A fitted model's guesses for real and hypothetical materials (not first-principles results).

Calculations on MgFe2O3 in Cmcm with ML-r2SCAN+U yield a highest spin moment in any atom-centred sphere of 3.5 Bohr magnetons.
With ML-r2SCAN+U, we obtain for CaMgZn28Cu2O32 in Cmcm a highest spin moment in any atom-centred sphere of 0.7 Bohr magnetons.